Estimated by a model fitted to DFT

| compound | symmetry | case | theory | remark | result |
|---|---|---|---|---|---|
| wurtzite AlN | P63mc | Zn on Al's site next to interstitial Ni | estimated hybrid DFT (HSE06) | - | binding energy (positive if they attract) (Fermi level at the valence band's top) 0.59 eV |
| WSe2 | P63/mmc | Ti migration by the interstitial mechanism, bulk 2H, charge +2 | surrogate DFT (r2SCAN) | - | migration barrier 1.5 eV |
| α-quartz silicon(IV) oxide | P3₂21, no. 154 | C-Na pair (C_Si–Na_Si) | surrogate hybrid DFT (HSE06) | - | binding energy (positive if they attract) (between neutral defects) 1.89 eV |
| 4H-carborundum | - | Ga-Sc pair (Ga_C–Sc_Si) | estimated hybrid DFT (HSE06) | - | binding energy (positive if they attract) (Ga_C(0) + Sc_Si(-1) → Ga_C–Sc_Si(-1)) 0.31 eV |
| monoclinic ZrO2 | P21/c | N on O's site next to W on Zr's site | estimated hybrid DFT (HSE06) | - | binding energy (positive if they attract) (Fermi level at the conduction band's bottom) -0.08 eV |
| bixbyite diindium trioxide | - | Cd-Mg pair (Cd_In–Mg_In) | ML-predicted hybrid DFT (HSE06) | - | binding energy (positive if they attract) (Cd_In(+1) + Mg_In(0) → Cd_In–Mg_In(+1)) 1.12 eV |
| fluorite calcium difluoride | - | Cu-Li pair (Cu_Ca–Li_Ca) | surrogate hybrid DFT (HSE06) | - | binding energy (positive if they attract) (Fermi level at the conduction band's bottom) -0.7 eV |
| elemental silicon (Si) | - | complex of a substitutional Pd atom and vanadium at an interstitial site | estimated hybrid DFT (HSE06) | - | binding energy (positive if they attract) (Pd_Si(-1) + vanadium_i(0) → Pd_Si–vanadium_i(-1)) 1.51 eV |
| hafnium(IV) oxide (HfO₂) | Pca2₁, no. 29 | Al-Mn pair (Al_Hf–Mn_Hf) | ML-estimated hybrid DFT (HSE06) | - | binding energy (positive if they attract) (Al_Hf(0) + Mn_Hf(+1) → Al_Hf–Mn_Hf(+1)) 0.54 eV |
| sapphire (aluminum(III) oxide) | - | Li-N pair (Li_Al–Nᵢ) | ML-predicted hybrid DFT (HSE06) | shallow levels aren't counted | transition level above valence band (-1/-2) 4.05 eV |
| indium gallium zinc oxide (InGaZnO₄) | P2/m, no. 10 | Ge-Nb pair (Ge_Zn–Nb_Zn), compositionally ordered alloy | estimated hybrid DFT (HSE06) | - | binding energy (positive if they attract) (Ge_Zn(+2) + Nb_Zn(+2) → Ge_Zn–Nb_Zn(+4)) -1.11 eV |
| indium monophosphide (InP) | - | Fe-Sn pair (Fe_In–Sn_In) | ML-predicted hybrid DFT (HSE06) | - | binding energy (positive if they attract) (Fe_In(-1) + Sn_In(+1) → Fe_In–Sn_In(0)) 0.29 eV |
| hafnon (hafnium(IV) silicate) | - | Re-Sn pair (Re_Hf–Sn_Hf) | estimated hybrid DFT (HSE06) | - | binding energy (positive if they attract) (Re_Hf(-3) + Sn_Hf(-2) → Re_Hf–Sn_Hf(-5)) -1.2 eV |
| β-gallium sesquioxide | C2/m, no. 12 | Mn-F pair (Mn_Ga–Fᵢ) | ML-estimated hybrid DFT (HSE06) | - | binding energy (positive if they attract) (Fermi level at the conduction band's bottom) -0.25 eV |
| carbon (C) | Fd3̄m, no. 227 | Ga-Mn pair (Ga_C–Mnᵢ) | ML-estimated hybrid DFT (HSE06) | shallow levels aren't counted | transition level above valence band (+2/+1) 0.09 eV |
| HfZrO4 | Pc | Ge on Zr's site next to Si on Hf's site, an ordered alloy | surrogate hybrid DFT (HSE06) | - | binding energy (positive if they attract) (Ge_Zr(+1) + Si_Hf(+1) → Ge_Zr–Si_Hf(+2)) 0.36 eV |
| gallium monophosphide (GaP) | - | N diffusing interstitially, +1 charge state | surrogate DFT (r2SCAN) | - | migration barrier 1.43 eV |
| C54 titanium disilicide | Fddd, no. 70 | diffusion of the Nb_Si-V_Si complex | ML-predicted DFT (r2SCAN) | - | migration barrier 1.53 eV |
| GeO2 | P42/mnm | W migration by the interstitial mechanism, rutile, charge 0 | ML-estimated hybrid DFT (HSE06) | - | migration barrier 1.58 eV |
| anatase titanium(IV) oxide | - | Cl-Sc pair (Cl_O–Sc_Ti) | ML-predicted hybrid DFT (HSE06) | shallow levels aren't counted | transition level above valence band (+6/+2) 0.87 eV |
| diamond-cubic Ge | Fd-3m | Cu on Ge's site next to Ga on Ge's site | ML-hybrid DFT (HSE06) | shallow levels aren't counted | transition level above valence band (0/-1) 0.04 eV |
| bixbyite yttrium sesquioxide | Ia3̄, no. 206 | Cl diffusing interstitially, -1 charge state | ML-DFT (r2SCAN) | - | migration barrier 1.54 eV |
| gallium mononitride (GaN) | - | complex of an As atom occupying a N lattice site and vanadium at an interstitial site | surrogate hybrid DFT (HSE06) | shallow levels aren't counted | transition level below conduction band (+2/+1) 1.12 eV |
| rutile tin(IV) oxide | P4₂/mnm, no. 136 | S diffusing interstitially, -2 charge state | ML-estimated DFT (r2SCAN) | - | migration barrier 0.53 eV |